Calculated results with some random noise added

{"formula": "SiC", "sg": "P63mc", "case": "H migration by the interstitial mechanism, 4H, charge -1", "xc": "approximate r2SCAN", "migration energy (within the (0 0 1) plane) [eV]": 2.8}
{"formula": "CaF2", "case": "Mo in interstitial configuration in the +2 charge state, fluorite-type", "xc": "approximate r2SCAN", "remark": "r2SCAN's barrier changed by -0.50 eV from the smaller supercell to the larger, so it may not be converged in the cell's size; The program warned of excitonic_instability at the lowest form or on the highest hop, so an electronic state may not be the lowest; At the highest saddle the closed shell isn't the lowest electronic state; If the spin changes on the way, to 2 unpaired electrons, the barrier in r2SCAN in the smaller cell could be as low as 3.77 eV; If the spin changes on the way, to 4 unpaired electrons, the barrier in r2SCAN could be as low as 2.74 eV; If the spin changes on the way, to 4 unpaired electrons, the barrier in HSE06 could be as low as 2.74 eV", "diffusion barrier (in all three dimensions) [eV]": 3.48}
{"formula": "rock-salt TiC", "case": "Pd_Ti bound to a nearest-neighbour Ti vacancy", "xc": "approximate r2SCAN", "remark": "The search reached its limit of time before it had tried every likely hop, so a lower path is likelier than usual; The C atoms round a vacancy of Ti can bond to each other in many ways, of which a search meets only some", "migration energy (in all three dimensions) [eV]": 6.16}
{"formula": "WS2", "sg": "P63/mmc", "case": "Fe migration by the interstitial mechanism, bulk 2H, charge +1, unpaired electrons: 3", "xc": "approximate r2SCAN", "activation energy for migration (within the (0 0 1) plane) [eV]": 0.73}
{"formula": "GaAs", "case": "Hf_Ga with a neighbouring V_Ga carrying total charge -2, zinc-blende", "xc": "approximate r2SCAN", "migration enthalpy (in all three dimensions) [eV]": 1.7}
{"formula": "BN", "case": "Cu interstitial [+1], hexagonal", "xc": "approximate r2SCAN", "remark": "The lowest form's or the saddle's largest moves, in the smaller cell and then in HSE06, add up to over 0.8 Å, so HSE06's value is less sure", "migration barrier (within the (0 0 1) plane) [eV]": 0.21}
{"formula": "bcc Mo", "case": "W_Mo–V_Mo complex", "xc": "approximate r2SCAN", "activation energy for migration (in all three dimensions) [eV]": 1.18}
{"formula": "Ti", "sg": "P63/mmc", "case": "In migration by the vacancy mechanism, hcp, on Ti's site, paired with a vacancy of Ti", "xc": "approximate r2SCAN", "activation energy for migration (within the (0 0 1) plane) [eV]": 0.37}
{"formula": "Pt", "sg": "Fm-3m", "case": "Ge_Pt + V_Pt complex, fcc", "xc": "approximate r2SCAN", "rate-limiting migration barrier (in all three dimensions) [eV]": 0.75}
{"formula": "zircon, ZrSiO4", "case": "diffusing Pt interstitials, q = 0", "xc": "approximate r2SCAN", "diffusion barrier (along [0 0 1]) [eV]": 0.95}
{"formula": "wurtzite BeO", "case": "interstitially diffusing Si in the +4 charge state", "xc": "approximate r2SCAN", "remark": "In r2SCAN another form that isn't compact lies up to 0.5 eV below the one that the barrier counts from", "rate-limiting migration barrier (within the (0 0 1) plane) [eV]": 2.73}
{"formula": "fcc Ni", "case": "Cr on Ni moving with a neighbouring V_Ni", "xc": "approximate r2SCAN", "migration enthalpy (in all three dimensions) [eV]": 1.16}